These calculated values have been blurred a little, so none is exact

Al2O3 (space group R-3c), Ru_i(+1), corundum, unpaired electrons: 1 by approximate r2SCAN -> rate-limiting migration barrier (within the (0 0 1) plane) 3.09 eV
BN (space group F-43m), Al on the B site paired with a B vacancy carrying total charge -3, zinc-blende by approximate HSE06 -> hopping barrier for long-range diffusion (in all three dimensions) 2.97 eV